Machine-learning estimates for real and hypothetical materials

When CsRbIrN2 in Cm is calculated with ML-HSE06 hybrid DFT, the estimated bandgap is 0.9 eV.

We ran ML-HSE06 hybrid DFT on Mn4GaSe5 in R3m and found that its estimated bandgap is 1.5 eV.

When NaAg4AsIrF15 in P2_1/m is calculated with ML-HSE06 hybrid DFT, the estimated bandgap is 0.9 eV.

We ran ML-HSE06 hybrid DFT on Ti2Cu2SnSbO9 in C2/m and found that its estimated bandgap is 0.8 eV.